Approximate values from a learned model for possibly hypothetical materials (not first-principles results):

Calculations on Ag2MgHfSe4 (Pmn2_1) (T/K = 300) with ML-r²SCAN+rVV10 yield a lattice thermal conductivity along the c axis of 0.44 W/(m·K).
Calculations on Zn2Sn2SbAs3 (C2) (T/K = 300) with ML-DFT (r2SCAN) yield a lattice thermal conductivity along the c axis of 13.4 W/(m·K).
Calculations on Y2SSe2 (Immm) (at 300 K) with ML-r²SCAN+rVV10 yield a lattice thermal conductivity along the c axis of 4.8 W/(m·K).
With ML-r²SCAN+rVV10, we obtain for Cs2LiAuCl6 (I4/mmm) (T/K = 300) a lattice thermal conductivity along the c axis of 0.57 W/(m·K).
With ML-r²SCAN+rVV10, we obtain for Sb2TeS4 (I4/m) (T/K = 300) a lattice thermal conductivity along the c axis of 1.50 W/(m·K).
Calculations on K9Ba2In3Cu3O14 (Pm) (T/K = 300) with ML-r²SCAN+U yield a lattice thermal conductivity along the c axis of 1.18 W/(m·K).
Calculations on Cu2ZnGeSeS3 (Cm) (at 300 K) with ML-DFT (r2SCAN) yield a lattice thermal conductivity along the c axis of 7.3 W/(m·K).
Calculations on FeP3O9 (P2_1/c) (T/K = 300) with ML-DFT (r2SCAN) yield a lattice thermal conductivity along the c axis of 1.92 W/(m·K).
Calculations on HfW2O8 (C2/c) (T/K = 300) with ML-r²SCAN+U+rVV10 yield a lattice thermal conductivity along the c axis of 4.1 W/(m·K).
With ML-DFT (r2SCAN), we obtain for CdUO4 (Pbcm) (at 300 K) a lattice thermal conductivity along the c axis of 2.89 W/(m·K).
With ML-r²SCAN+rVV10, we obtain for AsCl3 (R-3) (T/K = 300) a lattice thermal conductivity along the c axis of 0.47 W/(m·K).
With ML-r²SCAN+rVV10, we obtain for C2H3AgN4 (C2/c) (T/K = 300) a lattice thermal conductivity along the c axis of 1.49 W/(m·K).
Calculations on MoMg2F8 (C2/m) (T/K = 300) with ML-DFT (r2SCAN) yield a lattice thermal conductivity along the c axis of 4.5 W/(m·K).
With ML-DFT (r2SCAN), we obtain for YNbNi2Sn2 (R3m) (at 300 K) a lattice thermal conductivity along the c axis of 9.1 W/(m·K).
Calculations on CdCaO2 (Pnma) (T/K = 300) with ML-DFT (r2SCAN) yield a lattice thermal conductivity along the c axis of 3.8 W/(m·K).
With ML-r²SCAN+rVV10, we obtain for Ba2SrIn2As4 (C2/m) (T/K = 300) a lattice thermal conductivity along the c axis of 1.29 W/(m·K).